{"compound": "R-3m B(01-12) deposited on Pn-3m Cu₂O(111)", "method": "ML-r2SCAN+rVV10 with HSE06 band edges", "valence-band edge of the film above that of the substrate [eV]": 0.80}
{"compound": "Ta₁₂Ti₃Sb₂O₃₉", "space_group": "P2₁/c", "method": "ML-r²SCAN", "bulk modulus [GPa]": 125}
{"compound": "Zr₉Sn₃N₁₆", "space_group": "C2/m", "method": "ML-r²SCAN", "bulk modulus [GPa]": 192}
{"compound": "V(110) on SnO2-ended BaSnO3(001) (cubic perovskite structure)", "method": "ML-r2SCAN+rVV10 with HSE06 band edges", "E_c − E_F at the interface [eV]": -0.72}
{"compound": "Ti₄₃Sb₁₅Te₄₂ glass (at.%)", "method": "ML-r2SCAN with HSE06's shift", "remark": "a learned potential made the glass; this method failed a lab check", "predicted Tauc optical gap [eV]": 1.54}
{"compound": "amorphous C77H13Si10 at 2.085 g/cm³", "method": "ML-r2SCAN+rVV10", "remark": "a learned potential made the glass", "elastic modulus [GPa]": 181}
{"compound": "Fe₇GaN₂(211) surface", "space_group": "Fm-3m", "method": "ML-r²SCAN", "work function φ [eV]": 4.27}
{"compound": "In₀.₇₇Zr₀.₂B₀.₀₃O₀.₆₉N₀.₆₁ glass", "method": "ML-r2SCAN+rVV10", "remark": "a learned potential made the glass", "energy of formation [eV atom⁻¹]": -1.40}
{"compound": "Ca3InO", "space_group": "Pm-3m", "system": "(211) surface", "method": "ML-r²SCAN", "energy of adsorption of H₂O (r²SCAN meta-GGA) [eV]": -1.08}
{"compound": "La₃Au₄Ge₄", "space_group": "I-4m2", "method": "ML-r²SCAN", "ω_p [eV]": 2.64}
{"compound": "Lu2Mo3O12", "space_group": "Pbcn", "method": "ML-r²SCAN", "formation energy per atom [eV atom⁻¹]": -2.73}
{"compound": "F-43m GaN(110) deposited on Pca2₁ ThO₂(100)", "method": "ML-r2SCAN+rVV10 with HSE06 band edges", "valence-band edge of the film above that of the substrate [eV]": 1.40}
{"compound": "GeSe", "space_group": "Imm2", "method": "ML-r2SCAN and r2SCAN+rVV10", "ε_s": 16.5}
{"compound": "PbTi3O7", "space_group": "C2/c", "method": "ML-HSE", "high-frequency dielectric constant ε_∞": 5.65}
{"compound": "K0.5Na0.5TaO3/AgNbO3 on NdGaO3(001)", "method": "an ML model of a dielectric-dependent hybrid + SOC", "remark": "this method failed a lab check", "conduction-band edge of the second layer above that of the first layer [eV]": -0.79}
{"compound": "La2TbTiO6", "space_group": "P21/c", "method": "ML-r²SCAN", "remark": "without LO-TO splitting", "top zone-centre optical mode [1/cm]": 637}